Estimated by a model fitted to DFT

{"compound": "hexagonal Co (0001)/cubic ScNiSb (110)", "method": "ML-predicted r2SCAN+rVV10", "remark": "this method failed a lab check: work of separation", "work of separation [J/m²]": 2.9}
{"compound": "P42/mmc PtS(101) on P63/mmc SrIn2P2(0001)", "method": "ML-predicted r2SCAN+rVV10", "work of separation [J/m²]": 1.8}
{"compound": "P6222 TaGe2(0001) on I4/mmm Pa(101)", "method": "ML-predicted r2SCAN+rVV10", "work of separation [J/m²]": 3.6}
{"compound": "orthorhombic Y3Ge5 (001)/hexagonal WSe2 (0001)", "method": "ML-predicted r2SCAN+rVV10", "remark": "this method failed a lab check: work of separation", "work of separation [J/m²]": 0.4}
{"compound": "trigonal Ge3N4 (10-10)/cubic KH (100)", "method": "ML-predicted r2SCAN+rVV10", "work of separation [J/m²]": 1.6}
{"compound": "interface between Ce (001) and MgO (001) (rock salt type)", "method": "ML-predicted r2SCAN+rVV10", "remark": "this method failed a lab check: a work of adhesion's change between two substrates", "work of separation [J/m²]": 0.8}
{"compound": "tetragonal MnGa (001)/cubic HoHg (100)", "method": "ML-predicted r2SCAN+rVV10", "work of separation [J/m²]": 2.8}
{"compound": "tetragonal MoO2 (001)/monoclinic Nb2Se (001)", "method": "ML-predicted r2SCAN+rVV10", "work of separation [J/m²]": 1.6}
{"compound": "orthorhombic TiB (101)/cubic Nb3Pt (110)", "method": "ML-predicted r2SCAN+rVV10", "work of separation [J/m²]": 5.4}
{"compound": "cubic Ta3Al2C (100)/cubic CaO (100)", "method": "ML-predicted r2SCAN+rVV10", "remark": "this method failed a lab check: work of separation", "work of separation [J/m²]": 1.6}
{"compound": "hexagonal Ti5Si3 (10-11)/rhombohedral KNdS2 (0001)", "method": "ML-predicted r2SCAN+rVV10", "remark": "this method failed a lab check: work of separation", "work of separation [J/m²]": 0.6}
{"compound": "cubic K (111)/rhombohedral Ge4As2Te7 (0001)", "method": "ML-predicted r2SCAN+rVV10", "remark": "this method failed a lab check: work of separation", "work of separation [J/m²]": 0.8}
{"compound": "orthorhombic YScO3 (001)/tetragonal InGaP2 (100) [zincblende (110)]", "method": "ML-predicted r2SCAN+rVV10", "work of separation [J/m²]": 1.5}
{"compound": "cubic MgPd (100)/tetragonal SrNb4O6 (001)", "method": "ML-predicted r2SCAN+rVV10", "work of separation [J/m²]": 1.4}
{"compound": "hexagonal RhTe (10-11)/cubic AlAs (110)", "method": "ML-predicted r2SCAN+rVV10", "remark": "this method failed a lab check: work of separation", "work of separation [J/m²]": 1.2}
{"compound": "tetragonal NbGa3 (001)/cubic Ir (110)", "method": "ML-predicted r2SCAN+rVV10", "work of separation [J/m²]": 4.9}
{"compound": "cubic Co2MnGa (100)/cubic Al (110)", "method": "ML-predicted r2SCAN+rVV10", "work of separation [J/m²]": 4}
{"compound": "Pm-3m FeCo(110) on I-42d CuGaTe2(110)", "method": "ML-predicted r2SCAN+rVV10", "remark": "this method failed a lab check: work of separation", "work of separation [J/m²]": 1.9}
{"compound": "orthorhombic Ta3N5 (001)/trigonal SiO2 (10-10)", "method": "ML-predicted r2SCAN+rVV10", "work of separation [J/m²]": 2.9}
{"compound": "cubic DyH2 (111)/cubic Ag (110)", "method": "ML-predicted r2SCAN+rVV10", "work of separation [J/m²]": 1.7}
{"compound": "cubic HoRh (100)/cubic RbBr (110)", "method": "ML-predicted r2SCAN+rVV10", "remark": "this method failed a lab check: work of separation", "work of separation [J/m²]": 0.6}
{"compound": "cubic SrMg (100)/cubic NaI (100)", "method": "ML-predicted r2SCAN+rVV10", "remark": "this method failed a lab check: work of separation", "work of separation [J/m²]": 0.3}
{"compound": "Fm-3m Ac(111) on P63/mmc Ti2GaC(0001)", "method": "ML-predicted r2SCAN+rVV10", "work of separation [J/m²]": 2.6}
{"compound": "cubic Co2MnGa (110)/hexagonal MoS2 (0001)", "method": "ML-predicted r2SCAN+rVV10", "remark": "this method failed a lab check: work of separation", "work of separation [J/m²]": 1}